Machine-learning estimates, not calculations

Calculations on tetragonal FeNi (101) on a hexagonal Hf (10-10) substrate with estimated r2SCAN+rVV10 yield a work of separation per unit area of 4.03 J m-2.
With estimated r2SCAN+rVV10, we obtain for hexagonal AlB2 (0001) on a cubic ZrB12 (110) substrate a work of separation per unit area of 3.06 J m-2.
Calculations on tetragonal TiSb2 (112) on a tetragonal NbRu (110) substrate with estimated r2SCAN+rVV10 yield a work of separation per unit area of 3.03 J m-2.
With estimated r2SCAN+rVV10, we obtain for cubic MgCu2 (100) on a tetragonal ZrSiSe (001) substrate a work of separation per unit area of 1.2 J m-2.
With estimated r2SCAN+rVV10, we obtain for the SrHfO3 (001)–Pt (111) interface (remark: this method failed a lab check: a work of adhesion's change between two substrates) an interface separation energy of 1.47 J m-2.
With estimated r2SCAN+rVV10, we obtain for tetragonal NbGa3 (101) on a cubic Ni (110) substrate a work of separation per unit area of 4.21 J m-2.
With estimated r2SCAN+rVV10, we obtain for orthorhombic In4Se3 (010) on an orthorhombic YCuS2 (100) substrate a work of separation per unit area of 0.52 J m-2.
Calculations on cubic ScPt (110) on a tetragonal MnPt (101) substrate with estimated r2SCAN+rVV10 yield a work of separation per unit area of 3.02 J m-2.
With estimated r2SCAN+rVV10, we obtain for cubic HfIr3 (110) on an orthorhombic Sb2Se3 (101) substrate (remark: this method failed a lab check: work of separation) a work of separation per unit area of 2.79 J m-2.
With estimated r2SCAN+rVV10, we obtain for tetragonal ZnSiAs2 (100) on a cubic KMgF3 (100) substrate a work of separation per unit area of 0.25 J m-2.
With estimated r2SCAN+rVV10, we obtain for tetragonal ZrAl3 (001) on a monoclinic Ga2Se3 (010) substrate (remark: this method failed a lab check: work of separation) a work of separation per unit area of 1.15 J m-2.
Calculations on orthorhombic In4Se3 (010) on a tetragonal BaWO4 (001) substrate with estimated r2SCAN+rVV10 yield a work of separation per unit area of 0.24 J m-2.
With estimated r2SCAN+rVV10, we obtain for cubic TbHg (100) on a trigonal Ti6O (0001) substrate a work of separation per unit area of 3.25 J m-2.
Calculations on tetragonal CoGa3 (100) on a cubic Pt (100) substrate with estimated r2SCAN+rVV10 yield a work of separation per unit area of 4.42 J m-2.
Calculations on P63/mmc NiSb(10-11) on I-42d MgSiAs2(001) with estimated r2SCAN+rVV10 (remark: this method failed a lab check: work of separation) yield a work of separation per unit area of 1.82 J m-2.
Calculations on cubic GaSb (110) on a cubic SiGe (110) substrate with estimated r2SCAN+rVV10 yield a work of separation per unit area of 1.45 J m-2.